Estimates, from a fitted model

# ML-estimated volume per atom [Å³]; ML-estimated formation enthalpy [eV/atom]
Ba4Sr0.04Th1.96ZnN6 [Fddd] 20.6, -1.11
ThSbPd 24.8, -1.15
CuO3RbU 16.63, -2.54
PuAs2H2CO6 [C2/m] 13.23, -1.66
Dy7PuAl7Ni6 19.39, -0.52
U2B2Ir [I4/mmm] 14.74, -0.59
CsNaUS3 [Cmcm] 28.7, -1.72
UV2 [Fd-3m] 17.02, -0.01
Cl2H10S2Th4Zn 14.63, -1.07
Th2Pd17 16.19, -0.44
U3Sb2O10 14.73, -2.88
AmC6GdH9O8 10.76, -1.24
UV2H2CO7 11.21, -2.26
Sr2Tl2US5 27.3, -1.66
USeO4 15.34, -2.35
Ba2Am2ZnSO9 14.80, -2.86
NpWO4 12.56, -2.86
USb2H2O6 13.99, -1.92
Cs2UMoCl2O12 18.46, -1.51
Gd6UO12 14.76, -3.76
ThNbP3SeO14 14.21, -2.54
SrPa2O6 14.39, -3.85
U2Cs2Cr11O25 11.95, -2.54
ThV2SO9 13.20, -2.60
ScU2AgH4O10 11.85, -2.35